We used a machine-learned model to estimate what the named method would give for every value below; these are not calculations or measurements. Some random noise has been added.

Within surrogate r2SCAN+rVV10, the work of separation (relaxed separated slabs minus the joined interface, per unit area, with the impurity on its preferred side) for the W(110)/B-terminated Mo2B(001) stack with an amount of boron equivalent to 0.44 ML between the layers (remark: this method has passed no lab check, and failed one on pairs that react) comes to 5.1 J m⁻².
For an overlayer of TiN(001) on VB(101) with magnesium at a dose of 4.4e14 cm^-2 at the buried interface (remark: this method has passed no lab check, and failed one on pairs that react), the surrogate r2SCAN+rVV10 relaxed separation work is 2.0 J m⁻².
Evaluating the relaxed work of separation (impurity left on the energetically preferred surface) for Ag(111) on corundum-structured Al2O3(0001) with 5.8 atoms of hydrogen per square nanometre where the two meet (remark: this method failed a lab check: a work of adhesion's change between two substrates) with surrogate r2SCAN+rVV10 gives 0.9 J m⁻².
Surrogate r2SCAN+rVV10 puts the work of separation (relaxed separated slabs minus the joined interface, per unit area, with the impurity on its preferred side) for baddeleyite-structured ZrO2(111) coated with AgMg(110), with 10.1 carbon atoms per square nanometre at the boundary (remark: this method failed a lab check: a work of adhesion's change between two substrates) at 1.1 J m⁻².
Entry for the Rh(111)/Li2CO3(001) interface after the addition of sulfur at a dose of 8.5e14 cm^-2 (remark: not checked against measurements): surrogate r2SCAN meta-GGA relaxed work of separation (impurity left on the energetically preferred surface) = about 0.1 J m⁻².
The table lists the surrogate r2SCAN+rVV10 work of adhesion (energy per area to part the interface into relaxed surfaces, leaving the impurity where the energy is lower) for IrO2(110) covered first with 13.3 atoms/nm² of nitrogen and then with RuAl(110) (remark: this method has passed no lab check, and failed one on pairs that react) as 2.4 J m⁻².
The value we adopt for the surrogate r2SCAN meta-GGA work of separation after relaxation of an overlayer of V(110) on NaF(001) with oxygen at 12.8 atoms per nm² at the buried interface (remark: not checked against measurements) is about 0.2 J m⁻².
Surrogate r2SCAN meta-GGA puts the work of separation (relaxed separated slabs minus the joined interface, per unit area, with the impurity on its preferred side) for the Sb(0001)/CaF2(111) interface with an amount of magnesium equivalent to 2.29 ML (remark: not checked against measurements) at about 0.5 J m⁻².
Going by surrogate r2SCAN+rVV10, the separation energy per unit area (after relaxation, impurity kept on the side that minimizes the energy) for the interface between Zn(0001) and Ti-terminated Ti5Si3(10-11) containing an amount of hydrogen equivalent to 0.14 ML (remark: this method has passed no lab check, and failed one on pairs that react) should be about 2.5 J m⁻².
Within surrogate r2SCAN meta-GGA, the relaxed work of adhesion for an interface holding oxygen at an areal density of 13.4 nm^-2 between Al(111) and tetragonal zirconia-structured HfO2(101) (remark: not checked against measurements) comes to about 1.57 J m⁻².
With the surrogate r2SCAN+rVV10 functional, the relaxed separation energy per unit area for LiTaO3(10-10) coated with Nb(110), with a sheet density of 1.2e15 aluminum atoms per cm² at the boundary (remark: this method failed a lab check: a work of adhesion's change between two substrates) works out to about 1.4 J m⁻².
For the Nb(110)/TiAl-terminated Ti3AlN(111) interface after the addition of chlorine impurities at 1.3e15 cm⁻² (remark: this method has passed no lab check, and failed one on pairs that react), surrogate r2SCAN+rVV10 gives the relaxed work of separation (impurity left on the energetically preferred surface) as about 2.44 J m⁻².
Within the surrogate r2SCAN meta-GGA approximation, the relaxed separation energy per unit area for an interface holding 3.3 atoms of oxygen per square nanometre between Ru(0001) and OsO2(110) (remark: not checked against measurements) takes the value 1.2 J m⁻².
The surrogate r2SCAN meta-GGA value of the work of separation for a layer of Pt(111) on a substrate of Ta3N5(110) with 9.8 atoms/nm² of nitrogen sandwiched between them (remark: not checked against measurements) is about 0.3 J m⁻².
